According to ML-r²SCAN+U, VMnMg3O5 (space group Cm) has a clamped-ion dielectric permittivity ε(∞) of 3.9.

At the ML-HSE level, NiBa2H4 (space group Pnma) shows a clamped-ion dielectric permittivity ε(∞) of 6.0.

According to ML-r²SCAN, CsBS2 (space group R-3m) has a clamped-ion dielectric permittivity ε(∞) of 3.2.

At the ML-r²SCAN level, Cs2AlH2P2O6F (space group P-3m1) shows a clamped-ion dielectric permittivity ε(∞) of 2.4.

According to ML-r²SCAN, CaCO3 (space group P6_3/mmc) has a clamped-ion dielectric permittivity ε(∞) of 2.6.

According to ML-r²SCAN, SnNiTeO6 (space group P4_2nm) has a r2SCAN-calculated ε_inf of 4.5.

According to ML-r²SCAN and r²SCAN+rVV10, HfPtS4 (space group P2/m) has a clamped-ion dielectric permittivity ε(∞) of 10.

At the ML-HSE level, CaCu3B2Ta2O12 (space group Pn-3) shows a clamped-ion dielectric permittivity ε(∞) of 4.5.

According to ML-r²SCANh, Pt3BeS4 (space group P4_2/mmc) has a clamped-ion dielectric permittivity ε(∞) of 9.

According to ML-r²SCANh, Au2BaO4 (space group I4_1/a) has a clamped-ion dielectric permittivity ε(∞) of 5.5.

According to ML-r²SCANh, Sn2BaO3 (space group C2) has a clamped-ion dielectric permittivity ε(∞) of 4.7.

According to ML-r²SCAN, ZnNiO2 (space group P1) has a r2SCAN-calculated ε_inf of 5.2.

At the ML-r²SCAN and HSE06 level, W3Al8UN16 (space group Pc) shows a clamped-ion dielectric permittivity ε(∞) of 5.6.

At the ML-r²SCAN+U and HSE06 level, MnSnVO6 (space group P42nm) shows a clamped-ion dielectric permittivity ε(∞) of 6.3.

According to ML-HSE, CuY2O4 (space group I4/mmm) has a clamped-ion dielectric permittivity ε(∞) of 4.5.

At the ML-r²SCAN level, Ba10(PO4)6Se (space group P-3) shows a clamped-ion dielectric permittivity ε(∞) of 3.1.

According to ML-r²SCAN, PbNaP3O9 (space group P-1) has a r2SCAN-calculated ε_inf of 2.8.

According to ML-HSE, olivine CoLiPO4 has a clamped-ion dielectric permittivity ε(∞) of 3.0.

According to ML-r²SCAN+rVV10 and HSE06, NiAl2Cl8 (space group C2/c) has a clamped-ion dielectric permittivity ε(∞) of 2.8.

At the ML-r²SCAN+U and HSE06 level, Rh4SnCuK2O8 (space group P2_1) shows a clamped-ion dielectric permittivity ε(∞) of 5.8.

According to ML-r²SCAN, Na2PdO2 (space group Immm) has a clamped-ion dielectric permittivity ε(∞) of 4.3.

At the ML-HSE level, Ba3SnTeS4 (space group Cmcm) shows a clamped-ion dielectric permittivity ε(∞) of 5.1.

According to ML-HSE, La2O2S (space group P-3) has a clamped-ion dielectric permittivity ε(∞) of 4.6.

According to ML-HSE, CrH6P3O12 (space group R-3c) has a clamped-ion dielectric permittivity ε(∞) of 2.5.

At the ML-HSE level, MnMgTe2 (space group P-4m2) shows a clamped-ion dielectric permittivity ε(∞) of 5.5.

According to ML-r²SCAN and r²SCAN+rVV10, NaLiRuCl6 (space group P-31c) has a clamped-ion dielectric permittivity ε(∞) of 4.0.

At the ML-HSE level, Cu3Cr2Se6O18 (space group P2_1/c) shows a clamped-ion dielectric permittivity ε(∞) of 3.7.

At the ML-r²SCAN level, BScO3 (space group Fm-3m) shows a r2SCAN-calculated ε_inf of 3.8.

According to ML-r²SCAN, Li4BeO3 (space group Cc) has a clamped-ion dielectric permittivity ε(∞) of 2.7.

According to ML-HSE06, on the structure from r²SCAN, In5Al3ThO13 (space group P1) has a clamped-ion dielectric permittivity ε(∞) of 4.4.

At the ML-HSE level, Sc2Ba3Ge3O12 (space group Ia-3d) shows a clamped-ion dielectric permittivity ε(∞) of 3.5.

According to ML-HSE06, on the structure from r²SCAN, MoNiO4 (space group P2/c) has a clamped-ion dielectric permittivity ε(∞) of 5.5.